Estimated by a model fitted to DFT

Fm-3m Mg2Ge(111) on R-3 YI3(0001); surrogate r2SCAN+rVV10; work of separation 0.32 J/m²
Bi<sub>3</sub>Se<sub>4</sub>(0001)/ZrGe<sub>2</sub>(010) interface; surrogate r2SCAN+rVV10; work of separation 1.5 J/m²
NiAl(110)/YGe(001) interface; surrogate r2SCAN+rVV10; work of separation 2.14 J/m²
PtGe(001)/TbZn(110) interface; surrogate r2SCAN+rVV10; work of separation 2.69 J/m²
Cu<sub>3</sub>NbSe<sub>4</sub>(100)/HgF<sub>2</sub>(110) interface; surrogate r2SCAN+rVV10; work of separation 0.7 J/m²
ZrSi(010)/BaNb<sub>4</sub>O<sub>6</sub>(001) interface; surrogate r2SCAN+rVV10; work of separation 1.11 J/m²
Ba(110) on In<sub>2</sub>O<sub>3</sub>(0001) (corundum structure); surrogate r2SCAN+rVV10 (remark: this method failed a lab check: a work of adhesion's change between two substrates); work of separation 2.46 J/m²
Be(0001) on GeO<sub>2</sub>(101) (rutile structure); surrogate r2SCAN+rVV10 (remark: this method failed a lab check: a work of adhesion's change between two substrates); work of separation 2.33 J/m²